# A fitted model's guesses for real and hypothetical materials (not first-principles results)

Au2SmP2S7 [C2] was studied in ML-r²SCAN+rVV10 shifted to the HSE06 gap, where its long-wavelength birefringence equals 0.197. Within ML-r²SCAN+rVV10 shifted to the HSE06 gap, ZrCdSbCl7 [P-6m2] is found to have a long-wavelength birefringence of 0.146. Within ML-r²SCAN+rVV10 shifted to the HSE06 gap, Rb2HfICl5 [P-6m2] is found to have a long-wavelength birefringence of 0.050. Within ML-r²SCAN+rVV10 shifted to the HSE06 gap, Fr3Cs9Ga4P8 [C2/m] is found to have a long-wavelength birefringence of 0.269. AgCdCoF6 [P21/m] was studied in ML-r²SCAN shifted to the HSE06 gap, where its long-wavelength birefringence equals 0.185. Within ML-r²SCAN+rVV10 shifted to the HSE06 gap, S20H12Cl2HgN2 [P2/c] is found to have a long-wavelength birefringence of 0.217. Within ML-r²SCAN shifted to the HSE06 gap, Sc(SN2)F [Pnnm] is found to have a long-wavelength birefringence of 0.39. Within ML-r²SCAN shifted to the HSE06 gap, ClPdF4 [C2/c] is found to have a long-wavelength birefringence of 0.79. Rb10TlAs3Se12S4 [Pnma] was studied in ML-r²SCAN+rVV10 shifted to the HSE06 gap, where its long-wavelength birefringence equals 0.109. O5H6N2S [C2/c] was studied in ML-r²SCAN+rVV10 shifted to the HSE06 gap, where its long-wavelength birefringence equals 0.062. YSb3Se6 [P21/c] was studied in ML-r²SCAN+rVV10 shifted to the HSE06 gap, where its long-wavelength birefringence equals 0.28. Within ML-r²SCAN+U shifted to the HSE06 gap, La2FeMoO6 [P21/c] is found to have a long-wavelength birefringence of 0.088. K6HgTe4 [P63mc] was studied in ML-r²SCAN+rVV10 shifted to the HSE06 gap, where its long-wavelength birefringence equals 0.0108. C8H20PtAsBr5N [P-1] was studied in ML-r²SCAN+rVV10 shifted to the HSE06 gap, where its long-wavelength birefringence equals 0.142. Na2ThSnSe4 [P2/m] was studied in ML-r²SCAN+rVV10 shifted to the HSE06 gap, where its long-wavelength birefringence equals 0.29. Within ML-r²SCAN shifted to the HSE06 gap with spin–orbit coupling, Bi2MgPtO6 [R3] is found to have a long-wavelength birefringence of 0.067.